According to ML-HSE06, on the structure from r2SCAN+U, orthorhombic Sr4Mo4O11 (space group Pba2) has an electronic dielectric constant of 6.5. At the ML-DFT (r2SCAN) level, orthorhombic MgSc2O4 (space group Imma) shows an electronic dielectric constant of 3.8. According to ML-DFT (r2SCAN), a-SiO2/(Zr,Hg)Ox/a-HfO2 (Zr:Hg = 75:25 in the interlayer) (remark: a learned potential made the glass; this method failed a lab check; the HfO2 is largely crystalline) has a Vt shift of -0.46 V. At the ML-r2SCAN+rVV10 level, rhombohedral oxyfluoride-type YOF (0001) with a Ni (111) overlayer (remark: this method failed a lab check) shows an ideal work of separation of 0.6 J/m². According to ML-DFT (r2SCAN), tetragonal ZrTiRu2Te2 (space group P-4m2) has a rigidity modulus of 62 GPa. At the ML-r2SCAN, quasi-harmonic to first order level, triclinic HfWCo2Sn2 (space group P1) shows an average linear CTE at 300 K (r2SCAN) of 7 10⁻⁶/K. At the ML-r2SCAN+rVV10 level, PbF2 (110)/AlGaN2 (010) [wurtzite (10-10)], fit 2 (remark: this method failed a lab check) shows an ideal work of separation of 1.4 J/m². At the ML-HSE06 + spin-orbit coupling level, CdS/Al0.5Ga0.5As on InP(001) (remark: this method failed a lab check) shows a band offset VBM(first layer) − VBM(second layer) of -1.3 eV. According to ML-r2SCAN+rVV10, amorphous Ge56Zr20Co14Bi10 oxide (remark: a learned potential made the glass) has a formation energy per atom of -2.1 eV atom⁻¹. According to ML-r2SCAN+rVV10, P63mc ZnO(10-10) on P4/ncc Sr3SiO5(101) (remark: this method failed a lab check) has an ideal work of separation of 1.6 J/m². At the ML-DFT (r2SCAN) level, Hf9TiSn3Te3Se6 (space group R3m) shows a rigidity modulus of 35 GPa. According to ML-DFT (r2SCAN), orthorhombic AuInO3 (space group Cmmm) has an electronic dielectric constant of 6.1. At the ML-r2SCAN+rVV10 level, litharge-type PbO (001) with a Re (0001) overlayer (remark: this method failed a lab check) shows an ideal work of separation of 0.9 J/m². According to an ML model of the study of adsorption in HSE06 (starting from r2SCAN's structures), a (001)-oriented surface of tetragonal Mo2Ni (space group I4/mcm) has a HSE06-calculated hydrogen adsorption energy ΔE_H of -1.0 eV. At the ML-r2SCAN+rVV10 level, MoSi2N4 monolayer contacted by TaS2 shows a Wad (unrelaxed) of 0.3 J/m². At the ML-DFT (r2SCAN) level, the crystalline MoPtN2–ZrO2 interface, with 7 interfacial O atoms per nm² (remark: a learned potential made the glass) shows a W_sep (unrelaxed) of 3.2 J/m². According to ML-hybrid DFT (HSE06), tetragonal Cs2Tl8Co10HfGe9O40 (space group P-4) has an electronic dielectric constant of 3.4. At the ML-r2SCAN+rVV10 level, PbScS (space group Pmmn) shows a formation energy from the elements of -1.4 eV atom⁻¹. At the ML-r2SCAN+D3 level, glassy Ge46Si17Te37 (at.%) (remark: a learned potential made the glass) shows a formation energy per atom of 0.1 eV atom⁻¹. At the ML-r2SCAN with HSE06 band edges level, the TaRu/6H-SiC (000-1) interface (remark: this method failed a lab check) shows an electron injection barrier of 1.0 eV. According to an ML model of a dielectric-dependent hybrid + spin-orbit coupling, the β-(Al0.625Ga0.375)2O3–β-(Al0.25Ga0.75)2O3 heterointerface, (−201) orientation, at the in-plane lattice constant of β-AlIn0.5Ga0.5O3 (remark: this method failed a lab check) has a band offset VBM(first layer) − VBM(second layer) of -0.2 eV. At the ML-DFT (r2SCAN) level, tetragonal Ba2MgPt3Sn4 (space group P-4m2) shows an estimated Eg of 0.0 eV. According to ML-r2SCAN with HSE06's shift, glassy Zn31P15Se13S41 (at.%) (remark: a learned potential made the glass; this method failed a lab check) has an estimated Tauc gap energy ET of 2.6 eV. According to ML-r2SCAN+rVV10, the (111) surface of GeOsSe (space group P21/c) has a surface formation energy of 1.6 J/m². At the ML-DFT (r2SCAN) level, rhombohedral Rb2Pa4O11 (space group R-3c) shows an average lattice thermal conductivity κL at 300 K without isotope scattering (Boltzmann transport equation, r2SCAN) of 2.7 W/(m K). At the ML-DFT (r2SCAN) level, the (013) surface of Li2CuVO4 (space group Imma) (from the bulk band edges) shows an ionization potential (IP) of 4.3 eV. At the ML-hybrid DFT (HSE06) level, a Vac_Mo center in monoclinic Ag2MoPH4C6O5 (space group P21/c) (remark: further charges may be stable) shows an acceptor ionization energy (-/0) of 1.3 eV. According to ML-DFT (r2SCAN), orthorhombic La3Sc2AsS6 (space group Cmc21) has an estimated Eg of 0.8 eV. At the ML-r2SCAN+rVV10 level, glassy Bi0.6Lu0.29Si0.11O0.62N0.62 (remark: a learned potential made the glass) shows a mass density (ρ) of 8.2 g cm⁻³. According to ML-r2SCAN+rVV10, rhombohedral KLuMg6S8 (space group R-3m) has a me* of 0.5 mₑ. According to ML-hybrid DFT (HSE06), orthorhombic Hf3PdN (space group Cmcm) has an estimated Eg of 0.0 eV. At the ML-r2SCAN with HSE06 band edges level, a Li_Al center in andalusite (Al2SiO5) (at the allowed chemical potentials that minimize its formation energy) (remark: further charges may be stable) shows a formation energy for EF in the middle of the band gap of 0.9 eV.